Surrogate-model predictions

Crystal; Theory; Remark; Ideal work of separation [J/m2]
LiPd(10-10) covered by Cu3Sn(001); ML-estimated r²SCAN+rVV10; -; 2.95
TaB2(0001) covered by SrNbO3(010); ML-estimated r²SCAN+rVV10; -; 3.03
Ce(001) on a ReB2(11−20) substrate; ML-estimated r²SCAN+rVV10; this method has passed no lab check, and failed one on pairs that react; 3.97
Os(0001) covered by DyH2(111); ML-estimated r²SCAN+rVV10; -; 3.27
SrO(100) covered by Ca2Ta2O7(100); ML-estimated r²SCAN+rVV10; -; 1.15
Pnma IrSi(010) on Im-3m Nb(110); ML-estimated r²SCAN+rVV10; -; 4.68
HoRh(100) covered by PdCu3(110); ML-estimated r²SCAN+rVV10; -; 3.73
Pd3S(001) covered by HfMo2(110); ML-estimated r²SCAN+rVV10; -; 4.72